Estimates, from a fitted model

# ML-estimated high-frequency permittivity; ML-estimated formation enthalpy [eV/atom]; ML-estimated volume per atom [Å³ per atom]
KZnH3 is 3.04, -0.24, 15.2
GeP2S6 is 5.2, -0.33, 25
SrAuF5 is 2.28, -2.44, 15.9
LiEu2Cl7 is 3.41, -2.38, 24
CsDyH4 is 3.50, -0.50, 18.3
LiI0.99Cl0.01O3 [P63] is 3.40, -1.04, 13.5
Cs0.5K0.5Br is 2.48, -2.07, 40
InCu3I3Br6 is 4.80, -0.59, 30
Mg2SnGeP4 is 8.1, -0.41, 23
DyScSe3 is 8.1, -2.01, 24
ZnCu2SnSe2.44S1.56 is 8.2, -0.52, 22